A fitted model's guesses for known or invented materials

We ran ML-r²SCAN+rVV10 on Mg6Bi3S (Cmc21) and found that its volumetric mass density is 4.8 g/cm3.